# Neural-network predictions for possibly hypothetical materials (not simulated directly)

Task: estimate the ML-r2SCAN+rVV10 result for AgMg(110) on ScB2(10−11) (aluminium diboride structure) (remark: this method failed a lab check).
Answer: work of separation 2.03 J/m²

Task: estimate the ML-r2SCAN+rVV10 result for the Sn(100)/PbF2(111) interface (remark: this method failed a lab check).
Answer: work of separation 0.38 J/m²

Q: What does ML-r2SCAN+rVV10 give for the TiAl(101)/Ta-terminated Ta2N(10−11) interface (remark: this method failed a lab check)?
A: The work of separation is 4.07 J/m².

Task: estimate the ML-r2SCAN+rVV10 result for the Pb(111)/PtSi(111) interface (remark: this method failed a lab check).
Answer: work of separation 1.45 J/m²

Task: estimate the ML-r2SCAN+rVV10 result for the Ca(111)/MoB2(01−12) interface (remark: this method failed a lab check).
Answer: work of separation 2.64 J/m²

Q: What does ML-r2SCAN+rVV10 give for the Zn(0001)/HfN(001) interface (remark: this method failed a lab check)?
A: The work of separation is 1.84 J/m².

Task: estimate the ML-r2SCAN+rVV10 result for the Ag(111)/YF3(010) interface (remark: this method failed a lab check).
Answer: work of separation 0.37 J/m²

Q: What does ML-r2SCAN+rVV10 give for the Bi(0001)/Si2N2O(010) interface (remark: this method failed a lab check)?
A: The work of separation is 0.47 J/m².

Task: estimate the ML-r2SCAN+rVV10 result for the RuAl(110)/N-terminated Ta2N(11−21) interface (remark: this method failed a lab check).
Answer: work of separation 3.17 J/m²

Q: What does ML-r2SCAN+rVV10 give for the Rh(001)/LiGaO2(010) interface (remark: this method failed a lab check)?
A: The work of separation is 1.79 J/m².

Q: What does ML-r2SCAN+rVV10 give for the Ta(110)/LaInO3(001) interface (remark: this method failed a lab check)?
A: The work of separation is 3.34 J/m².

Task: estimate the ML-r2SCAN+rVV10 result for the Ba(110)/C49-type TiSi2(010) interface (remark: this method failed a lab check).
Answer: work of separation 1.76 J/m²

Q: What does ML-r2SCAN+rVV10 give for the CuAu(101)/Sr-terminated SrZrO3(010) interface (remark: this method failed a lab check)?
A: The work of separation is 0.90 J/m².

Q: What does ML-r2SCAN+rVV10 give for the Pd(111)/ThO2(111) interface (remark: this method failed a lab check)?
A: The work of separation is 1.33 J/m².

Task: estimate the ML-r2SCAN+rVV10 result for the TiN(001)/baddeleyite-type HfO2(111) interface (remark: this method failed a lab check).
Answer: work of separation 1.09 J/m²

Task: estimate the ML-r2SCAN+rVV10 result for the Sn(100)/Sc2Si2O7(111) interface (remark: this method failed a lab check).
Answer: work of separation 0.42 J/m²